Formula	Space group	System	Theory	Remark	Result
CaAgIn	Pnma	-	ML-r2SCAN meta-GGA	-	unscreened plasma energy of free electrons 3.68 eV
W9Al8Ga10	Pmm2	-	ML-r2SCAN meta-GGA	-	states at Fermi level 0.252 per eV per atom
ordered Ba2ScInTe2.5S2.5	No. 36	at 300 K	ML-r²SCAN+rVV10	-	tunnelling percent of conductivity 11.5
U2Bi2O9	No. 2	-	ML-r2SCAN meta-GGA	-	mean longitudinal polar phonon 53.7 meV
Rh4NiCu3	No. 139	-	ML-r2SCAN meta-GGA	-	states at Fermi level with spin-orbit coupling 0.96 per eV per atom
Ccce AuSn4(010) on Ia-3 Pr2O3(100)	-	-	ML-r²SCAN+rVV10	-	shortest distance across 2.04 Å
film of La2Ni3 on SiGe (110)	-	-	ML-r²SCAN with HSE06 band edges	this method failed a lab check	hole barrier 0.34 eV
Ni2InY6S3	No. 12	-	ML-r²SCAN+rVV10	-	reflectance (550 nm) 37.6 %
ordered Mg0.2Zn0.8O	No. 156	hydrogen interstitial (H(i)), in the growth that favours it most	ML-r²SCAN with HSE06 band edges	further charges may be stable	formation energy with Fermi level at valence band top (charge -1) 5.14 eV
YSb3Se6	P21/m	-	ML-r²SCAN + SOC	-	r2SCAN gap with the coupling 0.69 eV
Ni2VO4F	Pbcm	-	ML-r2SCAN meta-GGA	-	estimated gap slope with log volume 1.94 eV
Pd2Rh6Ir	No. 12	-	ML-r2SCAN meta-GGA	-	spin polarisation at Fermi level 4 %